| Compound | Space group | Case | Method | Remark | Result |
|---|---|---|---|---|---|
| amorphous Co44Fe25B16Ti15 | - | - | ML-r2SCAN meta-GGA | a learned potential made the glass; the modulus is about 15% above a fully relaxed glass's | elastic modulus 165 GPa |
| Li<sub>2</sub>BaMgTe<sub>3</sub> | C2/m, monoclinic | substitutional Ti impurity at the Mg site (TiMg) | an ML model of the study of a defect (r²SCAN+rVV10, against HSE06's band edges) | further charges may be stable | defect formation energy at mid-gap under the most favorable growth conditions 0.75 eV |
| monolayer SnS on ZrSiS | - | - | ML-r²SCAN+rVV10 | - | unrelaxed work of separation W<sub>sep</sub> 0.35 J/m2 |
| Ca<sub>5</sub>Ga<sub>2</sub>As<sub>6</sub> | Pbam, orthorhombic | substitutional Ge impurity at the As site (GeAs), in the growth that favours it most | ML-r²SCAN with HSE06 band edges | further charges may be stable | midgap formation energy 0.55 eV |
| Si/Si<sub>0.6875</sub>Ge<sub>0.28125</sub>Sn<sub>0.03125</sub> interface grown on Si<sub>0.375</sub>Ge<sub>0.625</sub>(001) | - | - | ML-HSE06 + spin-orbit coupling | this method failed a lab check | VBM of the first layer relative to the second layer -0.16 eV |
| MoIr<sub>5</sub>Pt<sub>3</sub> | P4<sub>2</sub>/mcm, tetragonal | - | ML-r2SCAN meta-GGA | - | electron-phonon resistivity at 300 K 17.7 micro-ohm cm |
| Fm-3m Na2Te(111) on Pnma Sb2S3(100) | - | - | ML-r²SCAN+rVV10 with HSE06 band edges | - | VBM of the film relative to the substrate 0.61 eV |
| Tl<sub>3</sub>In | Cmmm, orthorhombic | neutral missing In atom (VIn), In-rich | ML-r2SCAN meta-GGA | - | ΔE<sub>f</sub> 0.35 eV |
| La<sub>6</sub>PdIn<sub>2</sub> | P-62m, hexagonal | La_Pd + Pd_La antisite pair, charge: 0 | ML-r2SCAN meta-GGA | - | total energy change on exchanging the positions of two nearby atoms 1.63 eV |
| β-Al1.25Lu0.75O3/β-Al0.75In0.25GaO3 on β-Al0.5Ga1.5O3(−201) | - | - | an ML model of a dielectric-dependent hybrid + spin-orbit coupling | this method failed a lab check | CBM of the second layer relative to the first layer -1.26 eV |
| ordered Fe<sub>7</sub>Te<sub>0.25</sub>S<sub>1.75</sub>Pt | P-31m, trigonal | - | ML-r2SCAN meta-GGA | - | ω<sub>p</sub> 2.34 eV |
| CaAgAs | P6<sub>3</sub>/mmc, hexagonal | - | ML-HSE06 with spin-orbit coupling | - | estimated band gap 0.26 eV |
| Ca<sub>2</sub>Sb<sub>4</sub>C<sub>7</sub> | I4/mmm, tetragonal | (001) surface plane | ML-r2SCAN meta-GGA | - | vacuum work function 4.22 eV |
| BaAg<sub>2</sub>BiP | P4/nmm, tetragonal | - | ML-r²SCAN+rVV10 | - | ΔE<sub>f</sub> -0.50 eV per atom |
| LiCoGa<sub>2</sub> | Fm-3m, cubic | (111) surface plane | an ML model of the study of adsorption in HSE06+D4 (starting from r²SCAN's structures) | - | HSE06-D4 adsorption energy of H<sub>2</sub>O -0.68 eV |
| Pd<sub>5</sub>Zr<sub>2</sub>Ta<sub>3</sub>Os<sub>10</sub> | C2/m, monoclinic | (123) surface plane | ML-r2SCAN meta-GGA | - | specific surface energy 2.52 J/m2 |